# A fitted model's guesses for materials that may not exist

## Y₂PdO₄(1 0 0) slab (Pbca, orthorhombic), from the bulk band edges
ML-r2SCAN meta-GGA results
ionization energy: 5.19 eV

## V₄SeSO₁₂(0 1 0) slab (P2₁/c, monoclinic), from the bulk band edges
ML-r2SCAN+rVV10 results
ionization energy: 8.05 eV

## radium oxide(0 0 1) slab (P4/nmm, tetragonal), from the bulk band edges
ML-HSE06 hybrid DFT results
ionization energy: 3.43 eV

## Sc4Ti3SnO14 (R-3m), (0001) surface, from the bulk band edges
ML-HSE06 hybrid DFT results
ionization energy: 7.81 eV

## MnAlF5 (C2/c), (10-2) surface, from the bulk band edges
ML-r2SCAN+U results
ionization energy: 7.27 eV

## senarmontite (diantimony trioxide), (1 0 0) surface, from the bulk band edges
ML-r2SCAN meta-GGA results
ionization energy: 5.68 eV

## hydronium nitrate(101̄4) slab (R3c, rhombohedral), from the bulk band edges
ML-HSE06 hybrid DFT results
ionization energy: 8.79 eV

## Sr₃Y₃Cu₂OsO₁₂(0 0 1) slab (I4/mmm, tetragonal), from the bulk band edges
ML-HSE06 hybrid DFT results
ionization energy: 4.70 eV

## lithium gallium oxide(112̄0) slab (R3̄m, rhombohedral), from the bulk band edges
ML-HSE06 hybrid DFT results
ionization energy: 7.44 eV

## Ni₂InAlO₅(1 1 1̄) slab (P2₁, monoclinic), from the bulk band edges
ML-r2SCAN+U results
ionization energy: 5.97 eV

## lanthanum diselenide(2 0 1̄) slab (C2/c, monoclinic), from the bulk band edges
ML-r2SCAN+rVV10 results
ionization energy: 5.25 eV

## Cs₃ZnH₅(3 1 0) slab (I4/mcm, tetragonal), from the bulk band edges
ML-r2SCAN meta-GGA results
ionization energy: 3.42 eV